# A fitted model's guesses for real and hypothetical materials

* orthorhombic ZnGeN₂ (space group Pna2₁), neutral nitrogen monovacancy, nitrogen-rich environment: ML-r2SCAN E_f (unrelaxed) 3.45 eV
* Ge7Si25 (space group P1), neutral Ge vacancy, Ge-rich: ML-r2SCAN E_f (unrelaxed) 4.07 eV
* monoclinic Sm₂O₄ (space group C2/m), neutral oxygen monovacancy, oxygen-rich environment: ML-r2SCAN E_f (unrelaxed) 1.73 eV
* cubic AlGaScY (space group F4̄3m), neutral scandium monovacancy, scandium-rich environment: ML-r2SCAN E_f (unrelaxed) 1.91 eV
* triclinic Ca₃Sr₂Ba₂ (space group P1̄), neutral strontium monovacancy, strontium-rich environment: ML-r2SCAN E_f (unrelaxed) 1.18 eV
* monoclinic Na₂CO₃ (space group P2₁/m), neutral carbon monovacancy, carbon-rich environment: ML-r2SCAN E_f (unrelaxed) 10.5 eV
* cubic BiFeMg (space group F4̄3m), neutral bismuth monovacancy, bismuth-rich environment: ML-r2SCAN E_f (unrelaxed) 3.11 eV
* CdBe3Se4 (space group R3m), neutral Be vacancy, Be-rich: ML-r2SCAN E_f (unrelaxed) 3.04 eV
* orthorhombic Sn₂Sr₅P₂ (space group Cmce), neutral strontium monovacancy, strontium-rich environment: ML-r2SCAN+rVV10 E_f (unrelaxed) 3.31 eV
* rhombohedral Al₈TiC₇ (space group R3̄m), neutral carbon monovacancy, carbon-rich environment: ML-r2SCAN E_f (unrelaxed) 1.81 eV
* orthorhombic Co₃Fe₆Be₆SiB₃ (space group Pnma), neutral boron monovacancy, boron-rich environment: ML-r2SCAN E_f (unrelaxed) 1.71 eV
* tetragonal Pd₂CaGe₂ (space group I4/mmm), neutral calcium monovacancy, calcium-rich environment: ML-r2SCAN E_f (unrelaxed) 3.60 eV